Estimates, from a fitted model

# ML-estimated bulk modulus [GPa]; ML-estimated hardness [HV]; ML-estimated rigidity modulus [GPa]; ML-estimated characteristic Debye temperature [kelvin]
Cu7Pt = 161 357 54 320
ScN2 = 188 1736 115 720
P3O = 24.6 583 19.6 330
DyZn7O12 = 151 672 48.9 430
K3Se0.1Te0.9H = 16.9 78 10.8 210
hexagonal CoPOs (P-62m, no. 189) = 254 1134 111 350
Au0.5Pd0.5Te2 = 52 176 23.3 190
Nb0.87Ti0.13FeSb = 153 750 85 380
Ti(WO4)2 = 79 532 33.2 340
Li14MnGe16 = 45.9 327 29.9 340
OsSn = 151 662 72 260
FeN3 = 65 542 41.8 450
CaCsI7Sr2 = 13.7 66 6.8 120
K3Se7 = 16.2 89 9.0 170
Mn3Ge0.8P0.2 = 98 652 64 400
CaGeSeO6 = 118 567 61 520